Learned estimates of DFT results for real and hypothetical materials (not calculations).

formula & space group & functional & plasmonic FOM (−Re ε/Im ε) at 633 nm \\
\hline
Mg7Si2Ni2Pd & P-31m & ML-DFT (r2SCAN) & 0.15 \\
Pd₃Ag₂Au₂ & C2/m, No. 12 & ML-DFT (r2SCAN) & 0.44 \\
MgAu₂Al & P4/mmm, No. 123 & ML-DFT (r2SCAN) & 1.20 \\
Y3Ni4Zn7 & C2/m & ML-DFT (r2SCAN) & 0.48 \\
SiHg & P321, No. 150 & ML-DFT (r2SCAN) & 0.03 \\
TaPdCuAl & F4̄3m, No. 216 & ML-DFT (r2SCAN) & 0.13 \\
GaB2OsPd2 & Pmmn & ML-DFT (r2SCAN) & 0.01 \\
Cu2AlSn & Pmmn & ML-DFT (r2SCAN) & 0.54 \\
Y4Er4HfCuAg2 & P4/mmm & ML-DFT (r2SCAN) & 0.27 \\
VRu₃Ga₂ & P4/mmm, No. 123 & ML-DFT (r2SCAN) & 0.00 \\
PtSn₂ & C2/m, No. 12 & ML-DFT (r2SCAN) & 0.14 \\
Fe₃SbPd₉ & I4/mmm, No. 139 & ML-DFT (r2SCAN) & 0.29 \\
YLa₂Ge₄ & Immm, No. 71 & ML-DFT (r2SCAN) & 0.03 \\
Sn₅CS₅ & C2/m, No. 12 & ML-DFT (r2SCAN) & 0.01 \\
HfCuBN & P4/nmm & ML-DFT (r2SCAN) & 0.29 \\
Y₂B₃Ge₂ & C2/m, No. 12 & ML-DFT (r2SCAN) & 0.02 \\
La5AuSi2 & I4/mcm & ML-DFT (r2SCAN) & 0.31 \\
NRh₈Sb₂ & Immm, No. 71 & ML-DFT (r2SCAN) & 0.27 \\
Ta₄WRh₃ & P4/mmm, No. 123 & ML-DFT (r2SCAN) & 0.04 \\
Ca₂PtCuAl₄ & Amm2, No. 38 & ML-DFT (r2SCAN) & 0.14 \\
Hf₄SnAs₃ & P3̄m1, No. 164 & ML-DFT (r2SCAN) & 0.05 \\
NiSnBi₄ & P2/m, No. 10 & ML-r2SCAN+rVV10 & 0.53 \\
TaMo₆ & R3̄, No. 148 & ML-DFT (r2SCAN) & 0.04 \\
Ni₂PdSb₆ & P3̄1m, No. 162 & ML-DFT (r2SCAN) & 0.14 \\